Predictions of a model fitted to DFT for real and hypothetical materials (not calculations).

Ga6Te94 glass was studied in ML-r2SCAN with HSE06's shift (remark: a learned potential made the glass; this method failed a lab check), where its estimated Tauc gap equals 0.51 eV.
amorphous Si73Ba19K8 oxide was studied in ML-r2SCAN with HSE06's shift (remark: a learned potential made the glass; this method failed a lab check), where its estimated Tauc gap equals 6.24 eV.
Within ML-r2SCAN with HSE06's shift, Ge28Sb11Te61 glass (remark: a learned potential made the glass; this method failed a lab check) is found to have an estimated Tauc gap of 0.49 eV.
amorphous Hf81Ge12C7 oxynitride with 21% N was studied in ML-r2SCAN with HSE06's shift (remark: a learned potential made the glass; this method failed a lab check), where its estimated Tauc gap equals 3.95 eV.
Within ML-r2SCAN with HSE06's shift, Si0.72Al0.28O1.594N0.177 glass (remark: a learned potential made the glass; this method failed a lab check) is found to have an estimated Tauc gap of 6.21 eV.
Within ML-r2SCAN with HSE06's shift, Si0.72Y0.16B0.12O0.78N0.72 glass (remark: a learned potential made the glass; this method failed a lab check) is found to have an estimated Tauc gap of 4.78 eV.
Within ML-r2SCAN with HSE06's shift, Si0.58Al0.42O0.914N0.584 glass (remark: a learned potential made the glass; this method failed a lab check) is found to have an estimated Tauc gap of 5.30 eV.
amorphous Bi21Te55S24 was studied in ML-r2SCAN with HSE06's shift (remark: a learned potential made the glass; this method failed a lab check), where its estimated Tauc gap equals 0.78 eV.
Sb39S50Te11 glass was studied in ML-r2SCAN with HSE06's shift (remark: a learned potential made the glass; this method failed a lab check), where its estimated Tauc gap equals 1.43 eV.
Within ML-r2SCAN with HSE06's shift, Bi39As36Se25 glass (remark: a learned potential made the glass; this method failed a lab check) is found to have an estimated Tauc gap of 0.80 eV.
Within ML-r2SCAN with HSE06's shift, 18.3Al2O3–32SiO2–29.6ZnO–20.1BaO glass (mol%) (remark: a learned potential made the glass; this method failed a lab check) is found to have an estimated Tauc gap of 4.60 eV.
Within ML-r2SCAN with HSE06's shift, 94.2TeO2–5.8Al2O3 glass (mol%) (remark: a learned potential made the glass; this method failed a lab check) is found to have an estimated Tauc gap of 3.61 eV.
Within ML-r2SCAN with HSE06's shift, Si0.87Ba0.13O0.974N0.597 glass (remark: a learned potential made the glass; this method failed a lab check) is found to have an estimated Tauc gap of 5.12 eV.
Ge8Te86S6 glass was studied in ML-r2SCAN with HSE06's shift (remark: a learned potential made the glass; this method failed a lab check), where its estimated Tauc gap equals 0.54 eV.
Ge55P8Te25Se12 glass was studied in ML-r2SCAN with HSE06's shift (remark: a learned potential made the glass; this method failed a lab check), where its estimated Tauc gap equals 0.36 eV.
69HfO2–16SiO2–15ZrO2 glass (mol%) was studied in ML-r2SCAN with HSE06's shift (remark: a learned potential made the glass; this method failed a lab check), where its estimated Tauc gap equals 5.47 eV.
51.3Sc2O3–16.8Al2O3–31.9SiO2 glass (mol%) was studied in ML-r2SCAN with HSE06's shift (remark: a learned potential made the glass; this method failed a lab check), where its estimated Tauc gap equals 5.75 eV.
Within ML-r2SCAN with HSE06's shift, 68.9SiO2–21.9CaO–9.3Al2O3 glass (mol%) (remark: a learned potential made the glass; this method failed a lab check) is found to have an estimated Tauc gap of 6.75 eV.
Sb52Te48 glass was studied in ML-r2SCAN with HSE06's shift (remark: a learned potential made the glass; this method failed a lab check), where its estimated Tauc gap equals 0.45 eV.
62SnO2–25SiO2–8.7Ga2O3–4.3ZrO2 glass (mol%) was studied in ML-r2SCAN with HSE06's shift (remark: a learned potential made the glass; this method failed a lab check), where its estimated Tauc gap equals 3.03 eV.
63.7PbO–17.2Al2O3–10.2P2O5–8.9TiO2 glass (mol%) was studied in ML-r2SCAN with HSE06's shift (remark: a learned potential made the glass; this method failed a lab check), where its estimated Tauc gap equals 3.65 eV.
As37In42Te13Se8 glass was studied in ML-r2SCAN with HSE06's shift (remark: a learned potential made the glass; this method failed a lab check), where its estimated Tauc gap equals 0.54 eV.
Hf0.5Y0.46Al0.04O1.295N0.304 glass was studied in ML-r2SCAN with HSE06's shift (remark: a learned potential made the glass; this method failed a lab check), where its estimated Tauc gap equals 3.95 eV.
Within ML-r2SCAN with HSE06's shift, 71GeO2–29TiO2 glass (mol%) (remark: a learned potential made the glass; this method failed a lab check) is found to have an estimated Tauc gap of 4.77 eV.